crystal  symmetry  system  functional  result
HfGe3  P6_422  (0001) surface  ML-RPBE  adsorption energy of H by RPBE 0.03 eV
Be3Pd  Pm-3m  (111) surface  ML-RPBE  adsorption energy of H by RPBE -0.40 eV
Co12Ta3Zr3B5  P-6m2  (10-11) surface  ML-DFT (r2SCAN)  adsorption energy of H2O by r2SCAN -1.08 eV
CuSb3  R-3m  (21-31) surface  ML-DFT (r2SCAN)  adsorption energy of NH3 by r2SCAN -0.49 eV